Estimated by a model fitted to DFT

{"compound": "orthorhombic Cu3Ge (001) covered by cubic YAg (110)", "method": "ML-estimated r2SCAN+rVV10", "ideal work of separation [J m-2]": 2.51}
{"compound": "orthorhombic Sr2Si (001) covered by orthorhombic CdP2 (100)", "method": "ML-estimated r2SCAN+rVV10", "ideal work of separation [J m-2]": 1.14}
{"compound": "cubic BN (100) covered by tetragonal MoO2 (001)", "method": "ML-estimated r2SCAN+rVV10", "remark": "this method failed a lab check: work of separation", "ideal work of separation [J m-2]": 3.64}
{"compound": "cubic HoHg (100) covered by monoclinic Ni3Sn4 (100)", "method": "ML-estimated r2SCAN+rVV10", "ideal work of separation [J m-2]": 3.21}
{"compound": "orthorhombic LaAsTe (101) covered by cubic Ni (110)", "method": "ML-estimated r2SCAN+rVV10", "remark": "this method failed a lab check: work of separation", "ideal work of separation [J m-2]": 2}
{"compound": "rhombohedral CsGeI3 (11-20) covered by cubic Ag (111)", "method": "ML-estimated r2SCAN+rVV10", "remark": "this method failed a lab check: work of separation", "ideal work of separation [J m-2]": 0.39}
{"compound": "HfSi2 (111) covered by La (111)", "method": "ML-estimated r2SCAN+rVV10", "remark": "this method has passed no lab check, and failed one on pairs that react", "ideal work of separation [J m-2]": 2.94}
{"compound": "TiAl(101) on Si-ended RuSi(111) (caesium chloride structure)", "method": "ML-estimated r2SCAN+rVV10", "remark": "this method has passed no lab check, and failed one on pairs that react", "ideal work of separation [J m-2]": 3.29}
{"compound": "trigonal TiSe2 (0001) covered by orthorhombic TiSi (110)", "method": "ML-estimated r2SCAN+rVV10", "ideal work of separation [J m-2]": 0.89}
{"compound": "cubic NaBr (100) covered by tetragonal Pt2Si (112)", "method": "ML-estimated r2SCAN+rVV10", "remark": "this method failed a lab check: work of separation", "ideal work of separation [J m-2]": 0.45}
{"compound": "tetragonal Cu2S (101) covered by tetragonal SnF4 (001)", "method": "ML-estimated r2SCAN+rVV10", "ideal work of separation [J m-2]": 0.44}
{"compound": "cubic TbHg (100) covered by orthorhombic WP2 (021)", "method": "ML-estimated r2SCAN+rVV10", "ideal work of separation [J m-2]": 3.46}
{"compound": "rhombohedral TlBiTe2 (10-14) covered by cubic V (110)", "method": "ML-estimated r2SCAN+rVV10", "remark": "this method failed a lab check: work of separation", "ideal work of separation [J m-2]": 2.5}
{"compound": "cubic YZn (110) covered by orthorhombic CaAg (010)", "method": "ML-estimated r2SCAN+rVV10", "ideal work of separation [J m-2]": 1.47}
{"compound": "cubic Mo (100) covered by hexagonal Ti (10-10)", "method": "ML-estimated r2SCAN+rVV10", "ideal work of separation [J m-2]": 5.25}
{"compound": "Pbam Ru5Si3(100) on Pm-3m ErMg(110)", "method": "ML-estimated r2SCAN+rVV10", "ideal work of separation [J m-2]": 3.8}
{"compound": "Pnma PrScO3(100) on Fd-3m ZnGa2O4(110)", "method": "ML-estimated r2SCAN+rVV10", "ideal work of separation [J m-2]": 2.66}
{"compound": "orthorhombic V3B4 (001) covered by cubic FeCo (110)", "method": "ML-estimated r2SCAN+rVV10", "ideal work of separation [J m-2]": 4.84}
{"compound": "cubic La (111) covered by hexagonal NbGe2 (0001)", "method": "ML-estimated r2SCAN+rVV10", "ideal work of separation [J m-2]": 2.8}
{"compound": "hexagonal Hf (10-11) covered by cubic Ag (110)", "method": "ML-estimated r2SCAN+rVV10", "ideal work of separation [J m-2]": 3.04}
{"compound": "Ti-terminated Ti5Si3 (10−11) covered by Ce (001)", "method": "ML-estimated r2SCAN+rVV10", "remark": "this method has passed no lab check, and failed one on pairs that react", "ideal work of separation [J m-2]": 2.91}
{"compound": "P6/mmm MgB2(10-11) on P63/mcm Y5Si3(10-10)", "method": "ML-estimated r2SCAN+rVV10", "ideal work of separation [J m-2]": 2.99}
{"compound": "P4/mmm PdHg(101) on I4/mmm Pt2Si(100)", "method": "ML-estimated r2SCAN+rVV10", "ideal work of separation [J m-2]": 2.43}
{"compound": "cubic Al (100) covered by cubic YNi2 (100)", "method": "ML-estimated r2SCAN+rVV10", "ideal work of separation [J m-2]": 3.53}
{"compound": "rhombohedral MgB9N (0001) covered by cubic ZrMo2 (111)", "method": "ML-estimated r2SCAN+rVV10", "remark": "this method failed a lab check: work of separation", "ideal work of separation [J m-2]": 5.71}
{"compound": "Ccce AuSn4(001) on Fm-3m BaF2(111)", "method": "ML-estimated r2SCAN+rVV10", "remark": "this method failed a lab check: work of separation", "ideal work of separation [J m-2]": 0.27}
{"compound": "cubic TiRe (111) covered by cubic Nb3Te (111)", "method": "ML-estimated r2SCAN+rVV10", "ideal work of separation [J m-2]": 6.23}
{"compound": "cubic Cu3TaTe4 (110) covered by cubic V3Sb (110)", "method": "ML-estimated r2SCAN+rVV10", "remark": "this method failed a lab check: work of separation", "ideal work of separation [J m-2]": 2.79}
{"compound": "cubic Pb (100) covered by hexagonal TaSi2 (10-11)", "method": "ML-estimated r2SCAN+rVV10", "ideal work of separation [J m-2]": 1.54}
{"compound": "Pbca PdSe2(001) on F-43m TiNiSn(100)", "method": "ML-estimated r2SCAN+rVV10", "ideal work of separation [J m-2]": 1.86}
{"compound": "tetragonal SrMoO4 (001) covered by hexagonal Be (0001)", "method": "ML-estimated r2SCAN+rVV10", "remark": "this method failed a lab check: work of separation", "ideal work of separation [J m-2]": 0.5}
{"compound": "rhombohedral Al4C3 (0001) covered by rhombohedral Ba3P2O8 (0001)", "method": "ML-estimated r2SCAN+rVV10", "ideal work of separation [J m-2]": 0.53}